{"formula": "HfMg4Zn4SnS12", "sg": "C2/m", "case": "at 300 K", "xc": "ML-r2SCAN", "frequency below which heat is carried (50%) [cm-1]": 38}
{"formula": "Nd3BrCl2O3", "sg": "P4/nmm", "case": "at 300 K", "xc": "ML-r2SCAN+rVV10", "frequency below which heat is carried (50%) [cm-1]": 73}
{"formula": "CdV2S6", "sg": "C2/c", "case": "at 300 K", "xc": "ML-r2SCAN", "frequency below which heat is carried (50%) [cm-1]": 36}
{"formula": "ordered AlSb0.5As0.5", "sg": "I-42d", "case": "at 300 K", "xc": "ML-r2SCAN+rVV10", "frequency below which heat is carried (50%) [cm-1]": 50}
{"formula": "MgZn4Cd2HgS8", "sg": "I-42m", "case": "at 300 K", "xc": "ML-r2SCAN", "frequency below which heat is carried (50%) [cm-1]": 32}
{"formula": "Ca3AlCNCl2", "sg": "Pnma", "case": "at 300 K", "xc": "ML-r2SCAN", "frequency below which heat is carried (50%) [cm-1]": 80}
{"formula": "Al3AsSe3", "sg": "Cm", "case": "at 300 K", "xc": "ML-r2SCAN+rVV10", "frequency below which heat is carried (50%) [cm-1]": 56}
{"formula": "BaRuF6", "sg": "C2", "case": "at 300 K", "xc": "ML-r2SCAN", "frequency below which heat is carried (50%) [cm-1]": 36}
{"formula": "Nd4Y4CuSb2O16", "sg": "P21/m", "case": "at 300 K", "xc": "ML-r2SCAN", "frequency below which heat is carried (50%) [cm-1]": 47}
{"formula": "Sr5Cr2SnRu2O15", "sg": "Cmc21", "case": "at 300 K", "xc": "ML-r2SCAN", "frequency below which heat is carried (50%) [cm-1]": 61}
{"formula": "CuV2(SbO4)2(OH)2", "sg": "P-1", "case": "at 300 K", "xc": "ML-r2SCAN+U", "frequency below which heat is carried (50%) [cm-1]": 50}
{"formula": "Zr15SnS16O16", "sg": "Imm2", "case": "at 300 K", "xc": "ML-r2SCAN", "frequency below which heat is carried (50%) [cm-1]": 60}
{"formula": "CuInSiSe4", "sg": "I-4", "case": "at 300 K", "xc": "ML-r2SCAN", "frequency below which heat is carried (50%) [cm-1]": 32}
{"formula": "NaTlCeF6", "sg": "P-31c", "case": "at 300 K", "xc": "ML-r2SCAN", "frequency below which heat is carried (50%) [cm-1]": 34}
{"formula": "YAl2CON", "sg": "P1", "case": "at 300 K", "xc": "ML-r2SCAN", "frequency below which heat is carried (50%) [cm-1]": 78}
{"formula": "BiI2Cl", "sg": "C2/m", "case": "at 300 K", "xc": "ML-r2SCAN+rVV10", "frequency below which heat is carried (50%) [cm-1]": 22}